Ti2Cu10Ir3 (R-3m)
functional: ML-r2SCAN, quasi-harmonic to first order
average linear CTE at 300 K (r2SCAN): 11 ×10⁻⁶ K⁻¹

IrPtBi4 (P2/m)
functional: ML-r2SCAN+rVV10
ωp: 4.7 eV

ScNb2Mg6 (R-3m)
functional: ML-r²SCAN
ωp: 3.3 eV

barium hydroxide bromide (Ba(OH)Br) (C2/m)
functional: ML-r²SCAN
remark: without LO-TO splitting
highest optical phonon frequency at Γ: 3733 cm-1

WNiGa2 (P6_3/mmc)
functional: ML-PBEsol + spin-orbit coupling
room-temperature resistivity: 25 μΩ cm

CoIr2 (10-11) surface (P6_3/mmc)
functional: ML-r²SCAN
surface energy γ: 2.7 J m⁻²

Cu6GeWS8 (F-43m), Ge on S's site
functional: ML-DD-RSH-CAM
remark: further charges may be stable
ε(0/−1) − Ev: 1.6 eV

TiN (100)/AlAs (111)A interface
functional: ML-r2SCAN+rVV10 with HSE06 band edges
remark: this method failed a lab check
electron injection barrier: 1.0 eV

C11H13BrN2O (P-1)
functional: ML-r2SCAN+rVV10
mh*: 8 m₀

Ba3Dy3Ag3Ge7P6 (P1)
functional: ML-HSE06
remark: 4f levels left out
predicted energy gap: 0.0 eV

amorphous IGTO (Sn:Ga:In = 64:27:9)
functional: ML-r²SCAN
remark: a learned potential made the glass
static relative permittivity: 14

Zn0.0625Cd0.9375Se/MgS heterojunction on a (110) Ge substrate
functional: ML-HSE06 + spin-orbit coupling
remark: this method failed a lab check
valence band discontinuity ΔEv (positive if higher in Zn0.0625Cd0.9375Se): 1.8 eV